Estimated by a model fitted to DFT

wurtzite AlN, nearest-neighbor pair of a Cr atom at an interstitial site and Ni substituting for Al by ML-predicted HSE06 (remark: shallow levels aren't counted) -> ε(-1/-2) above the valence band maximum 5.16 eV
c-BN, one P atom in place of a host N atom in the first coordination shell of one Ge atom in place of a host B atom by ML-estimated HSE06 (remark: shallow levels aren't counted) -> ε(+1/-1) referenced to the valence band edge 4.98 eV
wurtzite ZnO, Cu substituting for Zn in the first coordination shell of Cu occupying one Zn site by estimated HSE06 -> binding energy (positive if they attract) (between neutral defects) 0.19 eV
4H-SiC [P63mc], Ga on C's site next to Ti on Si's site by ML-HSE06 -> neutral binding energy 0.62 eV
wurtzite BeO, one H atom in an interstitial position and Ta substituting for Be side by side by ML-estimated HSE06 -> complex binding energy, Ta_Be(+3) + H_i(+1) → Ta_Be–H_i(+4) -2.1 eV
diamond cubic Si [Fd-3m], interstitial Na next to interstitial vanadium (V, which isn't a vacancy) by ML-estimated DFT-HSE06 -> association energy for Fermi energy at mid-gap (positive = bound) -0.06 eV
Al2O3, Ru atom at an interstitial site with charge +4, θ-phase by ML-r2SCAN -> hopping barrier for long-range diffusion 1.83 eV
m-HfO2, Mn atom occupying a Hf site paired with Ti in place of one Hf atom by estimated HSE06 (remark: shallow levels aren't counted) -> transition level above valence band (0/-1) 1.83 eV
bulk 2H-WSe2, vacancy on the W sublattice next to a single Co interstitial by ML-HSE06 (remark: shallow levels aren't counted) -> 0/-1 level relative to the VBM 0.42 eV
La2O3 [P-3m1], diffusing Ni interstitials in charge state +1, hexagonal by ML-estimated r2SCAN -> migration energy 0.74 eV
α-quartz SiO2, substitutional N on the O site next to the Si interstitial by estimated HSE06 (remark: shallow levels aren't counted) -> +2/+1 thermodynamic level (from VBM) 1.19 eV
zinc-blende ZnS [F-43m], Cl on the S site paired with substitutional Cl on the S sublattice by estimated HSE06 -> binding energy when E_F lies at the valence band's top -0.31 eV